A fitted model's guesses (not simulated directly).

ML-r2SCAN+rVV10 with HSE06 band edges run on WSi2 (110)–SnSe monolayer interface (remark: this method failed a lab check) finished: n-type SBH = 0.6 eV
ML-r2SCAN+rVV10 with HSE06 band edges run on HfSiS–MoS2 monolayer interface (remark: this method failed a lab check) finished: n-type SBH = 0.7 eV
ML-r2SCAN+rVV10 with HSE06 band edges run on Ta2Se–MoSe2 monolayer interface (remark: this method failed a lab check) finished: n-type SBH = 0.3 eV
ML-r2SCAN+rVV10 with HSE06 band edges run on monolayer GaTe on PtTe2 (remark: this method failed a lab check) finished: n-type SBH = 0.8 eV
ML-r2SCAN+rVV10 with HSE06 band edges run on TaN (110)–α-In2Se3 monolayer (octahedral In down) interface (remark: this method failed a lab check) finished: n-type SBH = 0.1 eV
ML-r2SCAN+rVV10 with HSE06 band edges run on Au (111)–Bi2Se3 monolayer interface (remark: this method failed a lab check) finished: n-type SBH = -0.7 eV
ML-r2SCAN+rVV10 with HSE06 band edges run on monolayer WSi2N4 on TiC(100) (remark: this method failed a lab check) finished: n-type SBH = 1.4 eV
ML-r2SCAN+rVV10 with HSE06 band edges run on Cd (10-10)–GeSe monolayer interface (remark: this method failed a lab check) finished: n-type SBH = 0.8 eV
ML-r2SCAN+rVV10 with HSE06 band edges run on VTe2–PdS2 monolayer interface (remark: this method failed a lab check) finished: n-type SBH = 0.9 eV
ML-r2SCAN+rVV10 with HSE06 band edges run on 1T-TaSe2–α-In2Se3 monolayer (octahedral In down) interface (remark: this method failed a lab check) finished: n-type SBH = -0.1 eV
ML-r2SCAN+rVV10 with HSE06 band edges run on monolayer PtS2 on Ni(100) (remark: this method failed a lab check) finished: n-type SBH = 1.3 eV
ML-r2SCAN+rVV10 with HSE06 band edges run on TaN (110)–GaTe monolayer interface (remark: this method failed a lab check) finished: n-type SBH = 0.7 eV
ML-r2SCAN+rVV10 with HSE06 band edges run on Pd (100)–WSi2N4 monolayer interface (remark: this method failed a lab check) finished: n-type SBH = 1.1 eV
ML-r2SCAN+rVV10 with HSE06 band edges run on Sn (101)–PtTe2 monolayer interface (remark: this method failed a lab check) finished: n-type SBH = 0.7 eV
ML-r2SCAN+rVV10 with HSE06 band edges run on VS2–ZrS3 monolayer interface (remark: this method failed a lab check) finished: n-type SBH = 0.9 eV
ML-r2SCAN+rVV10 with HSE06 band edges run on Sn (100)–TiS3 monolayer interface (remark: this method failed a lab check) finished: n-type SBH = 0.2 eV
ML-r2SCAN+rVV10 with HSE06 band edges run on monolayer WSSe (S side down) on TiN(100) (remark: this method failed a lab check) finished: n-type SBH = 0.1 eV
ML-r2SCAN+rVV10 with HSE06 band edges run on ZrC (100)–α-In2Se3 monolayer (octahedral In down) interface (remark: this method failed a lab check) finished: n-type SBH = -0.5 eV
ML-r2SCAN+rVV10 with HSE06 band edges run on TiS2–SnSe2 monolayer interface (remark: this method failed a lab check) finished: n-type SBH = 0.7 eV
ML-r2SCAN+rVV10 with HSE06 band edges run on RuAl (110)–MoSSe monolayer (S side down) interface (remark: this method failed a lab check) finished: n-type SBH = 0.7 eV
ML-r2SCAN+rVV10 with HSE06 band edges run on monolayer PtS2 on Al(110) (remark: this method failed a lab check) finished: n-type SBH = 1.0 eV
ML-r2SCAN+rVV10 with HSE06 band edges run on TiTe2–α-In2Se3 monolayer (octahedral In down) interface (remark: this method failed a lab check) finished: n-type SBH = -0.1 eV
ML-r2SCAN+rVV10 with HSE06 band edges run on ZrSiSe–HfS2 monolayer interface (remark: this method failed a lab check) finished: n-type SBH = 0.3 eV
ML-r2SCAN+rVV10 with HSE06 band edges run on Zr (0001)–BiOI monolayer interface (remark: this method failed a lab check) finished: n-type SBH = -0.7 eV
ML-r2SCAN+rVV10 with HSE06 band edges run on monolayer arsenene on Pb(111) (remark: this method failed a lab check) finished: n-type SBH = 0.6 eV
ML-r2SCAN+rVV10 with HSE06 band edges run on Ca2N–WSSe monolayer (S side down) interface (remark: this method failed a lab check) finished: n-type SBH = 0.5 eV
ML-r2SCAN+rVV10 with HSE06 band edges run on MoSi2 (110)–BiOBr monolayer interface (remark: this method failed a lab check) finished: n-type SBH = -0.6 eV
ML-r2SCAN+rVV10 with HSE06 band edges run on graphite–SnSe2 monolayer interface (remark: this method failed a lab check) finished: n-type SBH = 0.2 eV
ML-r2SCAN+rVV10 with HSE06 band edges run on Mg (10-10)–HfS2 monolayer interface (remark: this method failed a lab check) finished: n-type SBH = 0.2 eV
ML-r2SCAN+rVV10 with HSE06 band edges run on TaC (100)–MoTe2 monolayer interface (remark: this method failed a lab check) finished: n-type SBH = 0.3 eV
ML-r2SCAN+rVV10 with HSE06 band edges run on Pd (110)–ZrS3 monolayer interface (remark: this method failed a lab check) finished: n-type SBH = 0.5 eV